At the ML-r2SCAN+rVV10 level, monolayer HfSe2 on Zr(0001) shows an unrelaxed separation energy per unit area of 2.17 J m-2.